Machine-learned estimates follow: all values approximate what the named method would give, and none is a calculation or measurement. Some random noise has been added.

ML-estimated r2SCAN | the In(101)/B-terminated MgB2(0001) boundary decorated with F at 12.3 atoms per nm² (remark: not checked against measurements) | work of separation | 0.7 J/m^2
When Bi(0001)/CoSi2(111) with 8.2e14 H atoms per square centimetre between film and substrate (remark: not checked against measurements) is treated with ML-estimated r2SCAN, the relaxed work of separation (cost per unit area of detaching the film, with the impurity on the more favourable face) is about 0.1 J/m^2.
Next is Co(0001) in contact with Y2SiO5(-111) across an interface containing S impurities at 1.1e15 cm⁻² (remark: not checked against measurements), where ML-estimated r2SCAN puts the work of separation (relaxed separated slabs minus the joined interface, per unit area, with the impurity on its preferred side) at 0.1 J/m^2.
System: Cu(111) deposited over 9.0e14 H atoms per square centimetre on LiF(110) (remark: this method failed a lab check: a work of adhesion's change between two substrates); functional: ML-estimated r2SCAN+rVV10; work of separation: 0.4 J/m^2.
The impurity-modified work of separation obtained with ML-estimated r2SCAN+rVV10 for Co(0001) bonded to Ti-terminated PbTiO3(100) with O impurities at 1.5e14 cm⁻² in between (remark: this method failed a lab check: a work of adhesion's change between two substrates) is 1.35 J/m^2.
For a film of Tl(0001) on Ti-terminated Ti2AlN(0001) with 3/4 ML of C at the interface (remark: not checked against measurements), the work of separation (relaxed separated slabs minus the joined interface, per unit area, with the impurity on its preferred side) at the ML-estimated r2SCAN level of theory is 1.61 J/m^2.
